Surrogate-model predictions

An Al dopant on an In site neighboring an As dopant on an In site (AlIn–AsIn) in zinc-blende indium phosphide (F4̄3m) was studied in estimated HSE06 (remark: shallow levels aren't counted), where its transition level above valence band (+2/+1) equals 0.58 eV.
Interstitial H neighboring interstitial Li (Hᵢ–Liᵢ) in 2H-tungsten disulfide was studied in ML-predicted HSE06, where its binding energy (positive if they attract) (between neutral defects) equals 1.44 eV.
An Y dopant on a Zr site neighboring a Zn dopant on a Zr site (YZr–ZnZr) in monoclinic zirconia (P2₁/c) was studied in ML-HSE06, where its binding energy (positive if they attract) (Y_Zr(-1) + Zn_Zr(0) → Y_Zr–Zn_Zr(-1)) equals 0.75 eV.
Within ML-predicted HSE06, interstitial C neighboring interstitial H (Cᵢ–Hᵢ) in diamond-cubic germanium is found to have a binding energy (positive if they attract) (C_i(0) + H_i(+1) → C_i–H_i(+1)) of 1.91 eV.
Within ML-estimated HSE06, a vanadium dopant on a Si site neighboring interstitial Li in 4H-silicon carbide is found to have a binding energy (positive if they attract) (between neutral defects) of 2.3 eV.
Within estimated HSE06, a Ca dopant on a Ge site neighboring a N dopant on an O site (CaGe–NO) in rutile germanium dioxide (P4₂/mnm) is found to have a binding energy (positive if they attract) (Ca_Ge(-2) + N_O(-1) → Ca_Ge–N_O(-3)) of -1.46 eV.
Within ML-predicted HSE06, C on Ga's site next to interstitial Cl in wurtzite GaN (P63mc) (remark: shallow levels aren't counted) is found to have a transition level above valence band (+2/+1) of 1.66 eV.
Al at a substitutional site neighboring Lu at a substitutional site (AlSi–LuSi) in silicon-I was studied in surrogate HSE06 (remark: shallow levels aren't counted), where its transition level above valence band (0/-1) equals 0.94 eV.